Surrogate-model predictions

At the ML-r²SCAN+rVV10 level, α-Ta(100) on top of tetragonal MnF2(100) (remark: this method failed a lab check: work of separation) shows a work per unit area to separate the interface into two free surfaces of 2.16 J/m2. According to ML-r²SCAN+rVV10, hexagonal Sr(0001) on top of trigonal Ti6O(0001) has a work per unit area to separate the interface into two free surfaces of 1.83 J/m2.